Estimated by a model fitted to DFT

ML-r2SCAN+rVV10 gives orthorhombic Ca3Ti2O7(100) grown on monoclinic Ca3WO6(010) a work of separation per unit area of 1.07 J/m².